Output of a DFT surrogate for real and hypothetical materials.

At the ML-r2SCAN+rVV10 level, Sr9UB2 (I4mm) shows a predicted E_gap of 0.00 eV.

According to ML-r2SCAN+rVV10, without spin-orbit coupling, averaged at 300 K, over all directions, CdSn2I6 (Cm) has an average effective mass of holes of 0.88 m₀.